Estimates, from a fitted model

Columns: ML-estimated polycrystalline Young's modulus [GPa]; ML-estimated volume per atom [Å^3]
Ni$_{1.53}$Mn$_{1.47}$Sn is 126, 14.7
Ti$_3$Si$_{0.6}$Ge$_{0.4}$C$_2$ is 321, 12.1
Mo0.77Fe0.23 is 292, 14.7
ordered SnTe$_{1.5}$S$_{0.5}$ is 35.8, 30
Ta$_{0.297}$Nb$_{0.033}$Fe$_{0.335}$Al$_{0.335}$ is 241, 14.4
Y$_{0.9}$Nb$_{0.1}$ is 59, 31
Ti$_{0.26}$Ta$_{0.74}$N (Fm$\bar{3}$m) is 414, 10.2
Ta0.2V0.8C is 472, 9.6
Ti$_{0.77}$Ta$_{0.23}$C is 496, 10.6
SiBSe is 93, 17.5
Y$_{0.2}$Gd$_{0.8}$ is 55, 33
NbTe is 141, 22
Mg$_8$O is 62, 19.7
Be$_{0.35}$Mg$_{0.65}$O is 286, 8.7
Zr0.99Nb0.01C0.94 is 401, 13.2
CuMn$_2$ is 151, 13.4
NbTiCCl is 154, 14.5
Ga$_2$Nb is 204, 16.4
V0.52Al0.48Ni3 is 247, 11.3
Ti$_{0.17}$W$_{0.83}$C is 592, 10.4
Ni$_{0.56}$Co$_{1.44}$B (I4/mcm) is 299, 8.8
SmF$_2$ (Fm$\bar{3}$m) is 90, 15.4
WCr$_2$ is 324, 13.1
InC$_{0.75}$N$_{0.25}$ is 152, 15.2
V$_2$Fe is 247, 12.6
Fe$_{3.37}$Sn$_{0.63}$N$_{0.95}$ is 166, 11.6
Ta$_{0.24}$V$_{0.76}$C is 474, 9.7
Ta0.85V0.15C is 514, 10.8
LiCoSi is 127, 12.9
Tm$_2$Hf$_2$Ga is 109, 24
Ti0.8V0.2C is 471, 10.2
C$_{9.94}$N$_{0.06}$H$_8$ is 13.5, 9.7